| compound | symmetry | functional | effective mass of a hole (m*$_h$) [m₀] |
|---|---|---|---|
| monoclinic Ba$_3$NiPtO$_6$ | C2/c | ML-r2SCAN | 4.3 |
| rhombohedral Ga$_7$Se$_{10}$ | R32 | ML-r2SCAN | 5.4 |